ML estimates for materials that may not exist (not first-principles results).

With ML-r2SCAN, we obtain for NiRh2Ir3 in C2/c, No. 15 an enthalpy of formation of 0.0 eV/atom.